{"compound": "BiIn4Se3", "space_group": "I4/mmm", "system": "neutral In vacancy, In-rich", "method": "ML-r2SCAN+rVV10", "defect formation energy [eV]": 0.19}
{"compound": "BaSnGe3O9", "space_group": "P-6c2", "system": "neutral Sn monovacancy (VSn), tin-rich environment", "method": "ML-r2SCAN meta-GGA", "defect formation energy [eV]": 11.87}
{"compound": "lutetium iron germanide Lu2Fe3Ge", "space_group": "R-3m", "system": "neutral Fe monovacancy (VFe), iron-rich environment", "method": "ML-r2SCAN meta-GGA", "defect formation energy [eV]": 1.59}
{"compound": "Sr4In2N", "space_group": "I41/amd", "system": "neutral N vacancy, N-rich", "method": "ML-r2SCAN meta-GGA", "defect formation energy [eV]": 2.34}
{"compound": "Cs-Ga-Bi compound Cs6GaBi3", "space_group": "P2_1/m", "system": "neutral Bi monovacancy (VBi), bismuth-rich environment", "method": "ML-r2SCAN+rVV10", "defect formation energy [eV]": 2.08}
{"compound": "Li-Mg-Pb compound LiMg2Pb", "space_group": "Fm-3m", "system": "neutral Mg monovacancy (VMg), magnesium-rich environment", "method": "ML-r2SCAN meta-GGA", "defect formation energy [eV]": -0.59}
{"compound": "PKU-5 (Al4B6O15)", "system": "neutral O vacancy, O-rich", "method": "ML-HSE06 hybrid DFT", "defect formation energy [eV]": 6.45}
{"compound": "LaScCu2", "space_group": "P4/mmm", "system": "neutral Cu vacancy, Cu-rich", "method": "ML-r2SCAN meta-GGA", "defect formation energy [eV]": 0.78}
{"compound": "Ca3Mg2Zn15Ga10Cu3", "space_group": "P2/m", "system": "neutral Mg monovacancy (VMg), magnesium-rich environment", "method": "ML-r2SCAN meta-GGA", "defect formation energy [eV]": 0.58}
{"compound": "calcium nickel selenide CaNi3Se4", "space_group": "Pm-3n", "system": "neutral Se monovacancy (VSe), selenium-rich environment", "method": "ML-r2SCAN meta-GGA", "defect formation energy [eV]": 2.56}
{"compound": "nickel platinum silicide Ni7PtSi8", "space_group": "P-1", "system": "neutral Ni monovacancy (VNi), nickel-rich environment", "method": "ML-r2SCAN meta-GGA", "defect formation energy [eV]": 1.81}
{"compound": "Sr2TeS", "space_group": "R3m", "system": "neutral Sr vacancy, Sr-rich", "method": "ML-r2SCAN meta-GGA", "defect formation energy [eV]": 5.44}
{"compound": "C2H8CdCl3N", "space_group": "P21/c", "system": "neutral Cl vacancy, Cl-rich", "method": "ML-r2SCAN+rVV10", "defect formation energy [eV]": 3.35}
{"compound": "Mg-Ir-In compound Mg2Ir4In3", "space_group": "Cmce", "system": "neutral Mg monovacancy (VMg), magnesium-rich environment", "method": "ML-r2SCAN meta-GGA", "defect formation energy [eV]": 2.40}
{"compound": "molybdenum nitride Mo2N", "space_group": "Pbcn", "system": "neutral N monovacancy (VN), nitrogen-rich environment", "method": "ML-r2SCAN meta-GGA", "defect formation energy [eV]": 1.53}
{"compound": "nickel platinum germanide NiPtGe2", "space_group": "P2_1/m", "system": "neutral Pt monovacancy (VPt), platinum-rich environment", "method": "ML-r2SCAN meta-GGA", "defect formation energy [eV]": 1.78}
{"compound": "promethium aluminum germanide PmAl2Ge2", "space_group": "P-3m1", "system": "neutral Al monovacancy (VAl), aluminum-rich environment", "method": "ML-GGA-PBEsol", "defect formation energy [eV]": 0.24}
{"compound": "barium hafnium nitride Ba3Hf2N4", "space_group": "R-3m", "system": "neutral N monovacancy (VN), nitrogen-rich environment", "method": "ML-r2SCAN meta-GGA", "defect formation energy [eV]": 3.74}
{"compound": "strontium bismuth scandium oxide Sr2BiScO6", "space_group": "P2_1/c", "system": "neutral O monovacancy (VO), oxygen-rich environment", "method": "ML-r2SCAN meta-GGA", "defect formation energy [eV]": 2.67}
{"compound": "Al4SiTe4", "space_group": "Pa-3", "system": "neutral Te monovacancy (VTe), tellurium-rich environment", "method": "ML-r2SCAN meta-GGA", "defect formation energy [eV]": 3.14}
{"compound": "lithium yttrium hafnium nitride Li2YHfN3", "space_group": "P2_1/m", "system": "neutral N monovacancy (VN), nitrogen-rich environment", "method": "ML-r2SCAN meta-GGA", "defect formation energy [eV]": 4.07}
{"compound": "Hf3SiO8", "space_group": "C2", "system": "neutral O monovacancy (VO), oxygen-rich environment", "method": "ML-r2SCAN meta-GGA", "defect formation energy [eV]": 6.17}
{"compound": "CmHf6N9", "space_group": "R-3", "system": "neutral N monovacancy (VN), nitrogen-rich environment", "method": "ML-r2SCAN meta-GGA", "defect formation energy [eV]": 4.37}
{"compound": "Zn2GeSe4", "space_group": "I-42m", "system": "neutral Se monovacancy (VSe), selenium-rich environment", "method": "ML-HSE06 hybrid DFT", "defect formation energy [eV]": 2.21}
{"compound": "AmZrN2", "space_group": "Cmcm", "system": "neutral N vacancy, N-rich", "method": "ML-r2SCAN meta-GGA", "defect formation energy [eV]": 3.41}
{"compound": "C6H4BaN2O5", "space_group": "P2", "system": "neutral O monovacancy (VO), oxygen-rich environment", "method": "ML-r2SCAN+rVV10", "defect formation energy [eV]": 3.18}
{"compound": "calcium cobalt silicide CaCo2Si3", "space_group": "Cmcm", "system": "neutral Co monovacancy (VCo), cobalt-rich environment", "method": "ML-r2SCAN meta-GGA", "defect formation energy [eV]": 1.75}
{"compound": "indium gallium phosphide InGaP2", "space_group": "P-4m2", "system": "neutral In monovacancy (VIn), indium-rich environment", "method": "ML-r2SCAN meta-GGA", "defect formation energy [eV]": 4.41}
{"compound": "KNaHf3Sc3N8", "space_group": "P4mm", "system": "neutral N monovacancy (VN), nitrogen-rich environment", "method": "ML-r2SCAN meta-GGA", "defect formation energy [eV]": -0.34}
{"compound": "WMo7O24", "space_group": "R3", "system": "neutral O vacancy, O-rich", "method": "ML-r2SCAN meta-GGA", "defect formation energy [eV]": 2.39}
{"compound": "La-Mn-Fe compound La2MnFe3", "space_group": "R-3m", "system": "neutral Fe monovacancy (VFe), iron-rich environment", "method": "ML-r2SCAN meta-GGA", "defect formation energy [eV]": 0.63}
{"compound": "La3B2N5", "space_group": "P2_1/c", "system": "neutral N monovacancy (VN), nitrogen-rich environment", "method": "ML-r2SCAN meta-GGA", "defect formation energy [eV]": 3.13}